formula, space group, system, functional, remark, result
Be2HgBi3BTe3S6, Fdd2, -, ML-DFT-r2SCAN, -, r2SCAN-BTE orientationally averaged lattice thermal conductivity at 300 K in the isotopically pure limit 0.70 W/(m K)
CsCoCu6P3HO13, P4mm, -, ML-r²SCAN+U, -, estimated E_g 1.39 eV
a-SrO0.459N0.361, -, -, ML-r²SCAN with HSE06's shift, a learned potential made the glass; this method failed a lab check, estimated Tauc gap 2.19 eV
Tl4Ni2Sb2TeS7, P1, "pair of Tl_Te and Te_Tl antisite defects, charge: 0", ML-r²SCAN+rVV10, -, ΔE for site exchange of a nearby atom pair 1.13 eV
"β-Ga1.75Al0.25O3/β-Ga2O3 heterojunction, coherently strained to (−201)-oriented β-Al1.25In0.5Ga0.25O3", -, -, an ML model of a dielectric-dependent hybrid + SOC, this method failed a lab check, valence band offset E_v(first layer) − E_v(second layer) -0.01 eV
cubic sodium chloride (100) covered by hexagonal zinc oxide (10-10), -, -, ML-r²SCAN+rVV10 with HSE06 band edges, -, valence band offset E_v(film) − E_v(substrate) 1.51 eV
C4H11ClCd, Pna21, -, ML-r²SCAN+rVV10, -, hole effective mass 5.0 m₀
BaNiC2, Amm2, -, ML-DFT-r2SCAN, without LO-TO splitting, highest phonon wavenumber at q = 0 (without LO–TO splitting) 1524 cm-1
R-3m Ti8C5(0001) on P63/mmc InSe(0001), -, -, ML-r²SCAN+rVV10, this method failed a lab check, work of separation per unit area 2.42 J/m2
K5Fe3F14, C2/c, -, ML-r²SCAN+U, -, enthalpy of formation -2.91 eV atom⁻¹
Sr3B2N4, P212121, -, ML-DFT-HSE06, -, estimated E_g 3.80 eV
Hf5Al4(11-20) surface, P63/mcm, -, ML-DFT-r2SCAN, -, workfunction 4.25 eV
TiIrZnAl, F-43m, -, ML-DFT-r2SCAN, -, enthalpy of formation -0.71 eV atom⁻¹
LaScPd2BiSb, P-4m2, "neutral Sc vacancy, Sc-rich", ML-DFT-r2SCAN, -, formation enthalpy 2.89 eV
a-(SiO2)0.48(ZrO2)0.3(GeO2)0.22, -, -, ML-DFT-r2SCAN, a learned potential made the glass, zero-frequency dielectric constant 7.6
Na2MnSi2Se6, P-1, -, ML-r²SCAN+rVV10, without LO-TO splitting, highest phonon wavenumber at q = 0 (without LO–TO splitting) 482 cm-1
KAsP2S6(101) surface, P21, -, ML-r²SCAN+rVV10, -, surface energy γ 0.22 J/m2
YAsO4, P21/m, -, "an ML model of a calculation of effective masses (r²SCAN on HSE06's structure, without spin-orbit coupling)", -, average effective mass of holes 3.17 m₀
K2AcUTe4, P2/m, -, ML-r²SCAN+rVV10, -, hole effective mass 3.8 m₀
Bi2NiTiO6, P21/c, -, ML-r²SCAN+U, without LO-TO splitting, highest phonon wavenumber at q = 0 (without LO–TO splitting) 659 cm-1
a-(In2O3)0.728(Sc2O3)0.214(GeO2)0.058, -, -, ML-r²SCAN+rVV10, a learned potential made the glass, formation energy per atom -2.21 eV atom⁻¹
Be3Si3Sn2As6, I-42d, -, ML-r²SCAN and r²SCAN+rVV10, -, electronic contribution to the dielectric constant 12.1
hafnium(10-10)/MoSSe monolayer (Se side down) junction, -, -, ML-r²SCAN+rVV10 with HSE06 band edges, this method failed a lab check, n-type SBH 0.87 eV
amorphous Hf81Ta19 oxide, -, -, ML-r²SCAN+rVV10, a learned potential made the glass, mass density 9.24 g/cm³
"In0.375Ga0.625As0.8125Sb0.1875/gallium antimonide heterojunction, coherently strained to (001)-oriented In0.8125Ga0.1875P", -, -, ML-HSE06 + SOC, this method failed a lab check, valence band offset E_v(first layer) − E_v(second layer) -0.64 eV
In0.625Ga0.375P0.75Sb0.25/In0.5Al0.5P0.5Sb0.5 on InP(110), -, -, ML-HSE06 + SOC, this method failed a lab check, conduction band offset E_c(second layer) − E_c(first layer) 0.49 eV
a-W0.6Al0.4O0.96N0.96, -, -, ML-r²SCAN+rVV10, a learned potential made the glass, mass density 6.89 g/cm³
PaNbO5, Pnma, -, ML-DFT-HSE06, -, static relative permittivity 31.0
AgRh(SO4)2, C2/m, -, ML-r²SCANh, without LO-TO splitting, highest phonon wavenumber at q = 0 (without LO–TO splitting) 1280 cm-1
amorphous P89Ni11 oxide, -, -, ML-r²SCAN+rVV10, a learned potential made the glass, Young's modulus 58 GPa
C10H11Cl2IO2, Pc, -, ML-r²SCAN+rVV10, -, CBM effective mass 6.2 m₀
monolayer GeSe on ZrTe2, -, -, ML-r²SCAN+rVV10, -, unrelaxed W_sep 0.31 J/m2